Estimates, from a fitted model

For each compound: ML-estimated energy gap [eV]; ML-estimated highest optical phonon frequency [cm⁻¹]; ML-estimated volume per atom [Å^3]; ML-estimated bulk modulus [GPa]
Sn0.34Ca0.66Se = 1.81 212 27 48
AlSeSnTe2Tl = 0.99 340 31 23
K2Cd(SO3)2 (R-3m) = 5.35 1022 15.4 39
Pb0.95Mn0.05Te0.5Se0.35S0.15 = 0.35 82.1 30 45
IO (P-1) = 2.30 667 23 15
Li9Pr0.95Ho0.05Te6 = 2.13 342 24 30
CsBi3Te5 = 0.16 132 38 26
BiSBr0.79Cl0.21 = 1.87 302 26 28
Ag0.92Cu0.08GaS2 = 2.62 368 21 67
AgMgAsS3 (C2/c) = 2.21 399 21 41
EuKS6SiTi = 1.32 561 23 35
In4SnS7 = 1.95 344 23 41
KCa9Ge3AsO6 = 1.73 517 19.8 63
Li2Te8Sb4Sn = 0.45 211 30 31
Sr2ZnCd3As4 = 0.76 190 25 55
Ga0.43In1.57Se3 = 1.98 270 27 35
Na4GeSe4 (Pnma) = 2.45 294 26 23
Ga0.24In0.76P = 1.65 349 24 72
TmP2BiO8 = 4.38 1109 12.9 90
NaBi0.96Si0.04Se2 = 0.67 212 27 36
K2Sn3(BiSe5)2 = 1.23 233 30 23
GdFe0.8Mn0.2O3 = 1.90 663 11.6 180
Sr2Si5P8 = 1.56 543 21 53
Zr0.98Hf0.02SiO4 = 7.10 1006 10.9 230